ML-r2SCAN meta-GGA gives amorphous Ge61Sc24La15 oxynitride with 37% N (remark: a learned potential made the glass) a predicted Eg including tail states of 2.92 eV.
ML-r²SCAN+D3 predicts that Ga0.19Ge0.07Te0.74 glass (remark: a learned potential made the glass) has a predicted band gap excluding tail states of 0.97 eV.
ML-r2SCAN meta-GGA predicts that amorphous Si82Mg15Ta3 oxide (remark: a learned potential made the glass) has a predicted Eg including tail states of 4.35 eV.
ML-r²SCAN+D3 predicts that Si0.11Se0.13S0.76 glass (remark: a learned potential made the glass) has a predicted band gap excluding tail states of 2.39 eV.
ML-r²SCAN+D3 predicts that amorphous Ga19Se81 (remark: a learned potential made the glass) has a predicted band gap excluding tail states of 1.29 eV.
ML-r²SCAN+D3 gives amorphous Ge20S65Te15 (remark: a learned potential made the glass) a predicted band gap excluding tail states of 1.83 eV.
ML-HSE06 hybrid DFT predicts that Si0.72Y0.28O1.86 glass (remark: a learned potential made the glass) has a predicted Eg including tail states of 5.86 eV.
ML-HSE06 hybrid DFT gives silicon aluminum oxynitride glass (Al/(Si+Al) = 0.42, N/(N+O) = 0.32) (remark: a learned potential made the glass) a predicted Eg including tail states of 4.54 eV.
ML-r2SCAN meta-GGA predicts that aluminum silicon strontium oxynitride glass (Si/(Al+Si+Sr) = 0.34, Sr/(Al+Si+Sr) = 0.31, N/(N+O) = 0.11) (remark: a learned potential made the glass) has a predicted Eg including tail states of 3.48 eV.
ML-r2SCAN meta-GGA gives silicon aluminum tantalum oxynitride glass (Al/(Si+Al+Ta) = 0.03, Ta/(Si+Al+Ta) = 0.03, N/(N+O) = 0.22) (remark: a learned potential made the glass) a predicted Eg including tail states of 3.21 eV.
ML-HSE06 hybrid DFT gives As0.42S0.58 glass (remark: a learned potential made the glass) a predicted band gap excluding tail states of 2.66 eV.
ML-HSE06 hybrid DFT gives Si0.65Y0.18Mg0.17O1.74 glass (remark: a learned potential made the glass) a predicted Eg including tail states of 5.74 eV.